Surrogate-model predictions

[estimated r²SCAN+rVV10] P6/mmm VB2(10-11) on F-43m BAs(110) (remark: this method failed a lab check: work of separation): work of separation = 1.95 J/m^2